Machine-learning estimates, not calculations

1. TiAl(101) on Ni2Si(210) (Co2Si structure): ML-r2SCAN+rVV10 (remark: this method has passed no lab check, and failed one on pairs that react) work of separation 3.74 J/m²
2. Fd-3m ScNi2 (100) grown on Pm-3m CsPbF3 (100): ML-r2SCAN+rVV10 (remark: this method failed a lab check: work of separation) work of separation 2.54 J/m²
3. P-42_1c Pd4S (100) grown on Pm-3m ZrRh3 (110): ML-r2SCAN+rVV10 work of separation 3.98 J/m²
4. F-43m NbFeSb (110) grown on Pna2_1 BiInO3 (010): ML-r2SCAN+rVV10 work of separation 2.37 J/m²
5. Li (110) deposited on Si2N2O (010): ML-r2SCAN+rVV10 (remark: this method failed its lab check) work of separation 2.52 J/m²
6. P4_132 Ta3Al2C (100) grown on Fm-3m SrSe (100): ML-r2SCAN+rVV10 (remark: this method failed a lab check: work of separation) work of separation 1.07 J/m²
7. I-42d AgGaS2 (103) grown on I-42d AgAlS2 (103): ML-r2SCAN+rVV10 work of separation 1.36 J/m²
8. P-3m1 ZrSe2 (0001) grown on P6_3mc BeO (11-20): ML-r2SCAN+rVV10 work of separation 0.28 J/m²
9. P6/mmm LaCu2 (0001) grown on I4/mcm CoSn2 (100): ML-r2SCAN+rVV10 work of separation 2.13 J/m²
10. R-3m CuFeO2 (01-12) grown on Pm-3m BaSnO3 (100): ML-r2SCAN+rVV10 work of separation 1.84 J/m²
11. Ba(110) on LiCl(110) (rock salt structure): ML-r2SCAN+rVV10 (remark: this method failed a lab check: a work of adhesion's change between two substrates) work of separation 0.48 J/m²
12. Pm-3n Mo3Si(110) on Fm-3m BaF2(110): ML-r2SCAN+rVV10 (remark: this method failed a lab check: work of separation) work of separation 1.12 J/m²
13. Fm-3m Cu (110) grown on P2_1/m HfSe3 (101): ML-r2SCAN+rVV10 (remark: this method failed a lab check: work of separation) work of separation 1.79 J/m²
14. Fm-3m LaMg3 (100) grown on Pnma GdScO3 (100): ML-r2SCAN+rVV10 (remark: this method failed a lab check: work of separation) work of separation 1.52 J/m²
15. Immm Rb2PtS2 (011) grown on Pnma MoO3 (100): ML-r2SCAN+rVV10 work of separation 0.65 J/m²
16. P4_2/mnm IrO2 (110) grown on I4/m Ta4N5 (001): ML-r2SCAN+rVV10 work of separation 3.75 J/m²
17. P-3m1 HfTe2 (0001) grown on Pm-3m Sc3InN (111): ML-r2SCAN+rVV10 work of separation 1.1 J/m²
18. R-3m MgCN2 (01-12) grown on I4/mmm Na2HgO2 (001): ML-r2SCAN+rVV10 work of separation 0.48 J/m²
19. Pm-3m ScAl3(111) on Immm Li2PdO2(011): ML-r2SCAN+rVV10 (remark: this method failed a lab check: work of separation) work of separation 1.18 J/m²
20. P4/mmm MnIr(110) on P63/mmc MoTe2(0001): ML-r2SCAN+rVV10 (remark: this method failed a lab check: work of separation) work of separation 1.3 J/m²
21. Fm-3m YB12 (100) grown on Fd-3m C (110): ML-r2SCAN+rVV10 (remark: this method failed a lab check: work of separation) work of separation 5.41 J/m²
22. P4_132 Mo3Al2C (100) grown on P2_1/c Pt5Se4 (001): ML-r2SCAN+rVV10 work of separation 2.41 J/m²
23. In (101) deposited on rutile-structured GeO2 (101): ML-r2SCAN+rVV10 (remark: this method failed a lab check: a work of adhesion's change between two substrates) work of separation 1.26 J/m²
24. R-3c InF3 (01-12) grown on Cmcm Ta3N5 (001): ML-r2SCAN+rVV10 work of separation 1.2 J/m²